Crystal	Method	Remark	Result
amorphous As$_{20}$Sb$_{23}$Te$_{57}$	an ML model of a learned potential	-	mass per unit volume 5.82 g/cm^3
amorphous (In$_2$O$_3$)$_{0.62}$(La$_2$O$_3$)$_{0.38}$	ML-r2SCAN+rVV10	a learned potential made the glass	per-atom formation energy -2.52 eV atom⁻¹